# A fitted model's guesses for possibly hypothetical materials (not calculations)

ML-r²SCAN run on InClF2 in Imma, at 300 K finished: isotopically pure lattice thermal conductivity = 3.3 W/(m K)
ML-r²SCAN run on Fr3(TeO3)I in P3, temperature: 300 finished: mean lattice thermal conductivity with one isotope of each element at 300 K by the Boltzmann equation in r2SCAN = 0.37 W/(m K)
ML-r2SCAN+rVV10 run on In7AlAs8 in P3m1, T = 300 K finished: isotopically pure lattice thermal conductivity = 16.0 W/(m K)
ML-r²SCAN run on K4FeTe3 in Pnma finished: mean lattice thermal conductivity with one isotope of each element at 300 K by the Boltzmann equation in r2SCAN = 0.51 W/(m K)